Surrogate-model predictions

crystal; case; theory; migration barrier [eV]
4H-SiC; Bi_Si-V_Si pair in the -1 charge state; surrogate r2SCAN; 4.16